Within ML-r²SCAN, Ru₅PtZn₆ (P1, no. 1) is found to have a ρλ along the most favorable axis of 12 ×10⁻¹⁶ Ω m².
Within ML-r²SCAN, ScCu₂Ga₂ (Immm, no. 71) is found to have a ρλ along the most favorable axis of 9 ×10⁻¹⁶ Ω m².
Within ML-r²SCAN, Zr₄Sc₃SiRu₂S₃ (P4/mmm, no. 123) is found to have a ρλ along the most favorable axis of 15 ×10⁻¹⁶ Ω m².
Ba₂Ni₄SnSi₃ (P-4m2, no. 115) was studied in ML-r²SCAN, where its ρλ along the most favorable axis equals 10 ×10⁻¹⁶ Ω m².
Within ML-r²SCAN, Ca₄Ni₂GaGe₄ (C2/m, no. 12) is found to have a ρλ along the most favorable axis of 15 ×10⁻¹⁶ Ω m².
AuSc4S3 (P2/c) was studied in ML-r²SCAN, where its ρλ along the most favorable axis equals 20 ×10⁻¹⁶ Ω m².
Ti₂WB₆ (P6/mmm, no. 191) was studied in ML-r²SCAN, where its ρλ along the most favorable axis equals 8 ×10⁻¹⁶ Ω m².
CaLa₂Ag₉ (R-3m, no. 166) was studied in ML-r²SCAN, where its ρλ along the most favorable axis equals 17 ×10⁻¹⁶ Ω m².
La₂Au₃InGa₄ (P-4m2, no. 115) was studied in ML-r²SCAN, where its ρλ along the most favorable axis equals 14 ×10⁻¹⁶ Ω m².
La₆Co₂N (C2/m, no. 12) was studied in ML-r2SCAN+rVV10, where its ρλ along the most favorable axis equals 22 ×10⁻¹⁶ Ω m².
Within ML-r²SCAN, Sc₂Pt₃ (Immm, no. 71) is found to have a ρλ along the most favorable axis of 9 ×10⁻¹⁶ Ω m².
Within ML-r²SCAN, PrAuP₂ (Cmce, no. 64) is found to have a ρλ along the most favorable axis of 19 ×10⁻¹⁶ Ω m².
Within ML-r²SCAN, LaMg₃In₄ (P-42₁m, no. 113) is found to have a ρλ along the most favorable axis of 17 ×10⁻¹⁶ Ω m².
Pu₂Ti₁₈Al₃Sb₆P₆ (P-62m, no. 189) was studied in ML-r²SCAN, where its ρλ along the most favorable axis equals 25 ×10⁻¹⁶ Ω m².
Within ML-r²SCAN, YbMg3AlGa3Au4Se4 (R3m) is found to have a ρλ along the most favorable axis of 31 ×10⁻¹⁶ Ω m².
Y₂Pd₃Mg₅ (P4₁22, no. 91) was studied in ML-r²SCAN, where its ρλ along the most favorable axis equals 15 ×10⁻¹⁶ Ω m².